Pd2As2O7 [C2/m]
functional: ML-r²SCAN
ε$_{inf}$: 4.80

rhombohedral Al$_3$Sn$_2$F$_{17}$ [R$\bar{3}$m, rhombohedral]
functional: ML-r²SCAN
effective mass of electrons: 0.74 m_e

melt-quenched amorphous silicon tantalum hafnium titanium oxide (Ta/(Si+Ta+Hf+Ti) = 0.29, Hf/(Si+Ta+Hf+Ti) = 0.15, Ti/(Si+Ta+Hf+Ti) = 0.12)
functional: ML-r2SCAN+rVV10
remark: a learned potential made the glass
ΔE$_{form}$: -3.11 eV atom⁻¹

monoclinic Gd$_2$O$_3$ [C2/m, monoclinic], O vacancy defect
functional: ML-HSE
remark: further charges may be stable
trap level E$_t$ − E$_v$ (1+/0): 4.24 eV

orthorhombic Ca$_2$Ni$_2$GeP (100) [Cmc2$_1$, orthorhombic]
functional: ML-RPBE
*COOH adsorption energy ΔE from RPBE: -1.44 eV

orthorhombic V$_3$B (110) [Pnma, orthorhombic]
functional: ML-RPBE
*OOH adsorption energy ΔE from RPBE: 1.68 eV

Nb3Pd3C [Fd-3m]
functional: ML-r²SCAN
average linear thermal expansion coefficient at 300 K: 8.1 ×10⁻⁶ K⁻¹

In2SrO4 [Fddd], (001) surface
functional: ML-r²SCAN
IP: 5.59 eV

hexagonal C$_6$H$_5$Br$_3$Se [P$\bar{6}$, hexagonal]
functional: ML-r2SCAN+rVV10
hole mass: 3.5 m_e

Zn2Ba3 [P-3m1], (0001) surface
functional: ML-BEEF-vdW, on RPBE's structures
adsorption energy ΔE$_{ads}$ of OH calculated with the BEEF-vdW functional: -1.96 eV

Hf$_{0.1}$Si$_{0.9}$O$_2$ on InAlAs$_2$
functional: ML-r2SCAN with hybrid band edges
remark: a learned potential made the glass; this method failed a lab check
electron injection barrier: 3.38 eV

orthorhombic Zr$_2$FeCuBr$_6$ [Cmcm, orthorhombic]
functional: ML-r²SCAN
shear modulus G: 10.0 GPa

SiO$_2$/HfO$_2$ (amorphous, oxide dipole layer with Ac/Ca = 75/25)
functional: ML-r²SCAN
remark: a learned potential made the glass; this method failed a lab check; the HfO2 is largely crystalline
V$_{th}$ shift: -0.688 V

Pt5GeAs [P4/mmm]
functional: ML-r2SCAN, quasi-harmonic to first order
α$_V$/3 at 300 K (r2SCAN): 12.3 ×10⁻⁶ K⁻¹

tetragonal AlInP$_2$(001) [zincblende (100)]/cubic GaAs(111)B stack, coincidence cell 2
functional: ML-r2SCAN+rVV10
remark: this method failed a lab check
work of separation: 1.97 J m⁻²

orthorhombic Ga$_4$Mo$_3$W$_3$O$_{24}$ (100) [Fmm2, orthorhombic]
functional: ML-r2SCAN+U
γ$_{surf}$: 0.58 J m⁻²